## Al1 Cr4 W1 (F-43m)
ML-DFT-r2SCAN results
estimated band gap: 0.00 eV